| compound | space group | functional | D$_{calc}$ [g cm⁻³] |
|---|---|---|---|
| Cd6Si3Sb2Se15 | Cm | ML-vdW-DF3-opt2 | 5.3 |